PtSiGe (F-43m) was studied in ML-r²SCAN, where its interband ε2 (3 eV) equals 14.2. YGa7Ni49As15 (P1) was studied in ML-r²SCAN, where its interband ε2 (3 eV) equals 10.4.